ML estimates for possibly hypothetical materials (not simulated directly).

1. RbMgCl3 (space group Pnma), Al on Mg's site: ML-r²SCAN+rVV10 with HSE06 band edges (remark: further charges may be stable) (0/+) CTL above the VBM 5.01 eV
2. La<sub>3</sub>BO<sub>6</sub> (space group Cmc2<sub>1</sub>, No. 36), O vacancy (V<sub>O</sub>): ML-HSE06 (remark: further charges may be stable) (0/+) CTL above the VBM 4.71 eV
3. Ca<sub>16</sub>NiS<sub>15</sub> (space group Pmna, No. 53), Eu atom occupying a Ca lattice site (Eu<sub>Ca</sub>): ML-HSE06 (remark: further charges may be stable) (0/+) CTL above the VBM 0.66 eV
4. SrTeO<sub>4</sub> (space group I4<sub>1</sub>/a, No. 88), F atom occupying a Te lattice site (F<sub>Te</sub>): ML-DD-RSH-CAM (remark: further charges may be stable) (0/+) CTL above the VBM 3.36 eV
5. YAs<sub>15</sub>O<sub>24</sub> (space group Pm, No. 6), At atom occupying an O lattice site (At<sub>O</sub>): ML-HSE06 (remark: further charges may be stable) (0/+) CTL above the VBM 2.03 eV
6. Ge<sub>5</sub>Si<sub>11</sub> (space group Cm, No. 8), Sb atom occupying a Ge lattice site (Sb<sub>Ge</sub>): ML-HSE06 (remark: further charges may be stable) (0/+) CTL above the VBM 1.03 eV
7. Zn5OSe4 (space group I-4m2), Se on O's site: ML-DD-RSH-CAM (remark: further charges may be stable) (0/+) CTL above the VBM 0.13 eV
8. Sm<sub>3</sub>Au<sub>3</sub>Bi<sub>4</sub> (space group I-43d, No. 220), Te atom occupying a Bi lattice site (Te<sub>Bi</sub>): ML-HSE06 (remark: further charges may be stable; 4f levels left out) (0/+) CTL above the VBM 0.76 eV
9. CuC<sub>6</sub>F<sub>5</sub> (space group Cmcm, No. 63), interstitial Co (Co<sub>i</sub>): ML-r²SCAN+rVV10 with HSE06 band edges (remark: further charges may be stable) (0/+) CTL above the VBM 1.22 eV
10. Sr<sub>4</sub>Lu<sub>4</sub>Ag<sub>4</sub>Te<sub>9</sub>Se<sub>3</sub> (space group R-3m, No. 166), Sn atom occupying an Ag lattice site (Sn<sub>Ag</sub>): ML-DD-RSH-CAM (remark: further charges may be stable) (0/+) CTL above the VBM 1.37 eV
11. HgBeO<sub>2</sub> (space group I2<sub>1</sub>3, No. 199), Hg vacancy (V<sub>Hg</sub>): ML-HSE06 (remark: further charges may be stable) (0/+) CTL above the VBM 0.87 eV
12. In<sub>4</sub>N<sub>2</sub>Se<sub>3</sub> (space group C2/c, No. 15), Se antisite on the N site (Se<sub>N</sub>): ML-r²SCAN+rVV10 with HSE06 band edges (remark: further charges may be stable) (0/+) CTL above the VBM 1.08 eV
13. Ag<sub>2</sub>SnSe<sub>2</sub>O (space group Cmc2<sub>1</sub>, No. 36), Sb atom occupying a Sn lattice site (Sb<sub>Sn</sub>): ML-DD-RSH-CAM (remark: further charges may be stable) (0/+) CTL above the VBM 0.72 eV
14. Cd<sub>2</sub>Si<sub>2</sub>SnSe<sub>8</sub> (space group P-1, No. 2), Si vacancy (V<sub>Si</sub>): ML-r²SCAN with HSE06 band edges (remark: further charges may be stable) (0/+) CTL above the VBM 0.65 eV
15. TlVO(SO<sub>4</sub>)<sub>2</sub> (space group P2<sub>1</sub>2<sub>1</sub>2<sub>1</sub>, No. 19), Cl atom occupying an O lattice site (Cl<sub>O</sub>): ML-HSE06 (remark: further charges may be stable) (0/+) CTL above the VBM 1.41 eV
16. PrOCl (space group P1, No. 1), O vacancy (V<sub>O</sub>): ML-r²SCAN+rVV10 with HSE06 band edges (remark: further charges may be stable; 4f levels left out) (0/+) CTL above the VBM 4.16 eV
17. LiMnPO<sub>4</sub> (space group Cmcm, No. 63), Li self-interstitial (Li<sub>i</sub>): ML-HSE06 (remark: further charges may be stable) (0/+) CTL above the VBM 5.08 eV
18. Ba<sub>3</sub>PH<sub>3</sub> (space group P2<sub>1</sub>/m, No. 11), P self-interstitial (P<sub>i</sub>): ML-HSE06 (remark: further charges may be stable) (0/+) CTL above the VBM 0.85 eV
19. BaAc<sub>2</sub>Sc<sub>2</sub>O<sub>7</sub> (space group P4<sub>2</sub>/mnm, No. 136), O vacancy (V<sub>O</sub>): ML-HSE06 (remark: further charges may be stable) (0/+) CTL above the VBM 4.13 eV
20. YInO3 (space group P63cm), Zn on Y's site: ML-DD-RSH-CAM (remark: further charges may be stable) (0/+) CTL above the VBM 1.60 eV
21. Ba<sub>2</sub>SeTe (space group R-3m, No. 166), Te vacancy (V<sub>Te</sub>): ML-DD-RSH-CAM (remark: further charges may be stable) (0/+) CTL above the VBM 2.80 eV
22. La<sub>3</sub>AgSnSe<sub>7</sub> (space group P6<sub>3</sub>, No. 173), In atom occupying a Sn lattice site (In<sub>Sn</sub>): ML-r²SCAN+rVV10 with HSE06 band edges (remark: further charges may be stable) (0/+) CTL above the VBM 0.13 eV
23. Ca<sub>2</sub>Pt<sub>3</sub>O<sub>8</sub> (space group R-3m, No. 166), La atom occupying a Ca lattice site (La<sub>Ca</sub>): ML-HSE06 (remark: further charges may be stable) (0/+) CTL above the VBM 2.02 eV
24. K5AuP2 (space group P63/mmc), S on P's site: ML-r²SCAN+rVV10 with HSE06 band edges (remark: further charges may be stable) (0/+) CTL above the VBM 1.14 eV
25. Mg3BeZn4S8 (space group P1), Pd on Mg's site: ML-r²SCAN+rVV10 with HSE06 band edges (remark: further charges may be stable) (0/+) CTL above the VBM 0.75 eV
26. Mg<sub>2</sub>HfO<sub>4</sub> (space group P4<sub>1</sub>22, No. 91), Hf vacancy (V<sub>Hf</sub>): ML-HSE06 (remark: further charges may be stable) (0/+) CTL above the VBM 1.32 eV
27. YSF (space group P2<sub>1</sub>/m, No. 11), F vacancy (V<sub>F</sub>): ML-DD-RSH-CAM (remark: further charges may be stable) (0/+) CTL above the VBM 3.88 eV
28. GaAl<sub>2</sub>N<sub>3</sub> (space group Cc, No. 9), Mg atom occupying a Ga lattice site (Mg<sub>Ga</sub>): ML-HSE06 (remark: further charges may be stable) (0/+) CTL above the VBM 0.06 eV
29. Lu<sub>3</sub>BiO<sub>6</sub> (space group R-3, No. 148), O vacancy (V<sub>O</sub>): ML-r²SCAN with HSE06 band edges (remark: further charges may be stable) (0/+) CTL above the VBM 2.03 eV
30. Zn<sub>3</sub>Al<sub>2</sub>Se<sub>6</sub> (space group R3, No. 146), Se antisite on the Zn site (Se<sub>Zn</sub>): ML-DD-RSH-CAM (remark: further charges may be stable) (0/+) CTL above the VBM 0.80 eV
31. SiSeS (space group Cmmm), P on Si's site: ML-HSE06 (remark: further charges may be stable) (0/+) CTL above the VBM 1.66 eV
32. Cu2MgSSiTe3 (space group No. 8), Al incorporated on the Mg sublattice (Al_Mg): ML-DD-RSH-CAM (remark: further charges may be stable) (0/+) CTL above the VBM 1.60 eV